Values estimated by a neural network for real and hypothetical materials.

When Rb5AgHgTeO4 (P63/m) is calculated with ML-r²SCAN+rVV10, the electron band mass is 1.15 m0.